Surrogate-model predictions

estimated r²SCAN+rVV10 gives R3̄m As(0001) on top of Pm3̄m FeNi₃(111) a work of separation of 1.8 J/m².
estimated r²SCAN+rVV10 gives P-4m2 Ga2AsP(112) [zincblende (110)] on Fd-3m MgSc2S4(110) a work of separation of 0.7 J/m².
estimated r²SCAN+rVV10 predicts that In(101) on MgSiN2(100) (β-NaFeO2 structure) (remark: this method failed its lab check) has a work of separation of 1.3 J/m².
estimated r²SCAN+rVV10 gives Fd3̄m Bi₂Ir₂O₇(111) on top of P3̄1m InSiTe₃(0001) (remark: this method failed a lab check: work of separation) a work of separation of 0.7 J/m².
estimated r²SCAN+rVV10 gives Im-3m Mo(110) on Pmn21 TaIrTe4(001) a work of separation of 1.6 J/m².
estimated r²SCAN+rVV10 predicts that Hf(0001) on Ta-ended Ta2AlC(0001) (211 MAX structure) (remark: this method has passed no lab check, and failed one on pairs that react) has a work of separation of 4.8 J/m².
estimated r²SCAN+rVV10 predicts that Cmcm TaB(111) on top of P4/mmm TiAl(101) has a work of separation of 4.1 J/m².
estimated r²SCAN+rVV10 predicts that P6/mmm LaGa2(10-11) on Cmmm BiTi8O7(010) has a work of separation of 1.6 J/m².
estimated r²SCAN+rVV10 gives Pm3̄m NdZn(110) on top of Pm3̄m BaZrO₃(110) (remark: this method failed a lab check: work of separation) a work of separation of 1.4 J/m².
estimated r²SCAN+rVV10 gives Fd3̄m LaMg₂(111) on top of P4₂/nmc ZrO₂(101) (remark: this method failed a lab check: work of separation) a work of separation of 1.4 J/m².
estimated r²SCAN+rVV10 gives NiSi(011) covered by Tl(0001) (remark: this method has passed no lab check, and failed one on pairs that react) a work of separation of 1.4 J/m².
estimated r²SCAN+rVV10 predicts that I4/mmm Pa(101) on I-42d CuInSe2(110) (remark: this method failed a lab check: work of separation) has a work of separation of 2.4 J/m².
estimated r²SCAN+rVV10 gives Pm3̄n Nb₃Ge(100) on top of Pm3̄m PdCu₃(100) a work of separation of 3.9 J/m².
estimated r²SCAN+rVV10 predicts that Ga-terminated Ti₂GaC(0001) covered by V(110) (remark: this method has passed no lab check, and failed one on pairs that react) has a work of separation of 4 J/m².
estimated r²SCAN+rVV10 predicts that Fm3̄m Rb₂S(111) on top of Pnma NdGaO₃(110) has a work of separation of 0.9 J/m².
estimated r²SCAN+rVV10 gives P6₃/mmc K₃P(101̄0) on top of Fm3̄m BaF₂(111) a work of separation of 0.2 J/m².